ML estimates for real and hypothetical materials

With ML-r2SCAN meta-GGA, we obtain for a (021)-oriented surface of Ag2Er2Sn [Cmmm] an E_vac − EF of 3.62 eV. Calculations on a (0001)-oriented surface of HgTe [P6mm] with ML-r²SCAN+D4 yield an E_vac − EF of 5.02 eV. With ML-r²SCAN+D4, we obtain for a (10-17)-oriented surface of Bi8Te3 [R-3m] an E_vac − EF of 4.15 eV. Calculations on the (100) surface of ZrGeAs2 [Pmmn] with ML-r2SCAN meta-GGA yield an E_vac − EF of 4.60 eV. With ML-r2SCAN meta-GGA, we obtain for a (10-1)-oriented surface of Ca2CoPd [P2_1/m] an E_vac − EF of 2.60 eV. With ML-r2SCAN meta-GGA, we obtain for a (11-21)-oriented surface of Mo2N4Ni3 [P-31m] an E_vac − EF of 4.63 eV. With ML-r²SCAN+rVV10, we obtain for a (221)-oriented surface of B4Ti [P4/mbm] an E_vac − EF of 4.49 eV. Calculations on a (101)-oriented surface of AlGaNb [Pnma] with ML-r2SCAN meta-GGA yield an E_vac − EF of 4.40 eV. Calculations on a (110)-oriented surface of MnOsSnTi [F-43m] with ML-r²SCAN+rVV10 yield an E_vac − EF of 4.46 eV. Calculations on the (001) surface of RhTiSi [P21/m] with ML-r2SCAN meta-GGA yield an E_vac − EF of 4.15 eV. With ML-r²SCAN+rVV10, we obtain for a (0001)-oriented surface of Ca3Hf2P2Te4 [R-3m] an E_vac − EF of 5.39 eV. Calculations on a (10-10)-oriented surface of FeGa5PdSr [P3m1] with ML-r2SCAN meta-GGA yield an E_vac − EF of 3.67 eV.